ML-DFT-r2SCAN predicts that SrSi₄Ge₃Se₆S₂ (R3̄c) has an estimated E_gap of 1.3 eV.